Estimated by a model fitted to DFT

cubic Laves phase MgCu$_{2}$(111)/rhombohedral RbLaSe$_{2}$(10$\bar{1}$4) interface by ML-predicted r2SCAN+rVV10 (remark: this method failed a lab check: work of separation) -> ideal work of separation (W$_{sep}$) 1 J m-2
Al(001) on top of Zr-terminated SrZrO$_{3}$(101) by ML-predicted r2SCAN+rVV10 (remark: this method failed a lab check: a work of adhesion's change between two substrates) -> separation work 1.4 J m-2
Pm-3m YZn(111) on Fm-3m Rh2P(111) by ML-predicted r2SCAN+rVV10 -> ideal work of separation (W$_{sep}$) 3 J m-2
F-43m GaAs(110) on Pbcm CaNb2O4(100) by ML-predicted r2SCAN+rVV10 -> ideal work of separation (W$_{sep}$) 1 J m-2
B2 ThTe(110)/rhombohedral NaTmS$_{2}$(0001) interface by ML-predicted r2SCAN+rVV10 (remark: this method failed a lab check: work of separation) -> ideal work of separation (W$_{sep}$) 1 J m-2
CsCl-type HoRh(111)/orthorhombic TiSi(001) interface by ML-predicted r2SCAN+rVV10 -> ideal work of separation (W$_{sep}$) 3.4 J m-2
cubic ScPd$_{3}$(111)/cubic SiGe(110) interface by ML-predicted r2SCAN+rVV10 (remark: this method failed a lab check: work of separation) -> ideal work of separation (W$_{sep}$) 2.9 J m-2
RuAl(110) on top of SnO(001) by ML-predicted r2SCAN+rVV10 (remark: this method failed a lab check: a work of adhesion's change between two substrates) -> separation work 1.6 J m-2
P63/mmc Zr2InN(0001) on I41/a BaWO4(001) by ML-predicted r2SCAN+rVV10 (remark: this method failed a lab check: work of separation) -> ideal work of separation (W$_{sep}$) 1.5 J m-2
Cmcm Gd3NbO7(100) on I-42d CuAlS2(110) by ML-predicted r2SCAN+rVV10 -> ideal work of separation (W$_{sep}$) 1.8 J m-2
rhombohedral Sb(01$\bar{1}$5)/trigonal BaMg$_{2}$Bi$_{2}$(0001) interface by ML-predicted r2SCAN+rVV10 (remark: this method failed a lab check: work of separation) -> ideal work of separation (W$_{sep}$) 0.5 J m-2
MgCu2-type YNi$_{2}$(111)/cubic YZn(100) interface by ML-predicted r2SCAN+rVV10 -> ideal work of separation (W$_{sep}$) 3.2 J m-2
FeB-type TiB(001)/tetragonal FeGa$_{3}$(001) interface by ML-predicted r2SCAN+rVV10 (remark: this method failed a lab check: work of separation) -> ideal work of separation (W$_{sep}$) 3.8 J m-2
P63/m Ti3Se4(10-10) on P63/mmc Re(0001) by ML-predicted r2SCAN+rVV10 -> ideal work of separation (W$_{sep}$) 2 J m-2
SiC(100) [F$\bar{4}$3m]/cubic RbF(100) interface by ML-predicted r2SCAN+rVV10 -> ideal work of separation (W$_{sep}$) 0.3 J m-2
tetragonal Ti$_{5}$Si$_{4}$(001)/orthorhombic AuSn$_{4}$(010) interface by ML-predicted r2SCAN+rVV10 -> ideal work of separation (W$_{sep}$) 2.2 J m-2
cubic MgPd(110)/hexagonal CuScO$_{2}$(10$\bar{1}$0) interface by ML-predicted r2SCAN+rVV10 (remark: this method failed a lab check: work of separation) -> ideal work of separation (W$_{sep}$) 1.3 J m-2
Pmc21 AlInN2(100) [wurtzite (11-20)] on Pnma LaScO3(001) by ML-predicted r2SCAN+rVV10 -> ideal work of separation (W$_{sep}$) 2.5 J m-2
Pnnm Pd2B(010) on P6/mmm MgB2(0001) by ML-predicted r2SCAN+rVV10 -> ideal work of separation (W$_{sep}$) 2.5 J m-2
tetragonal PdHg(101)/tetragonal Ta$_{2}$Ni(110) interface by ML-predicted r2SCAN+rVV10 -> ideal work of separation (W$_{sep}$) 3.6 J m-2
hexagonal YB$_{2}$(11$\bar{2}$0)/cubic Xe(100) interface by ML-predicted r2SCAN+rVV10 (remark: this method failed a lab check: work of separation) -> ideal work of separation (W$_{sep}$) 0.3 J m-2
cubic MgAg(100)/cubic RhSi(100) interface by ML-predicted r2SCAN+rVV10 -> ideal work of separation (W$_{sep}$) 2.5 J m-2
body-centered cubic Nb(110)/monoclinic LaTaO$_{4}$(100) interface by ML-predicted r2SCAN+rVV10 (remark: this method failed a lab check: work of separation) -> ideal work of separation (W$_{sep}$) 1.5 J m-2
orthorhombic BiVO$_{4}$(001)/orthorhombic Li$_{2}$PdO$_{2}$(001) interface by ML-predicted r2SCAN+rVV10 -> ideal work of separation (W$_{sep}$) 1 J m-2